These calculated values have been blurred a little, so none is exact

formula, symmetry, system, functional, remark, result
α-Al2O3, -, C_Al substitution next to a missing Al atom, approximate HSE06, v_Al(+2) can rearrange into a lower defect; the host may rearrange around v_Al(+2); v_Al can rearrange into a lower defect, "complex binding energy, C_Al(+1) + v_Al(+2) → C_Al–v_Al(+3) 1.01 eV"
monoclinic ZrO2, P21/c, "complex of Cl on the O site and an extra, interstitial O atom", approximate HSE06, -, pair binding energy at total charge -2 0.92 eV
4H-SiC, -, F_i interstitial beside the silicon vacancy, approximate HSE06, v_Si–F_i can rearrange into a lower defect; v_Si can rearrange into a lower defect, binding energy (positive if they attract) (v_Si(-1) + F_i(-1) → v_Si–F_i(-2)) 2.3 eV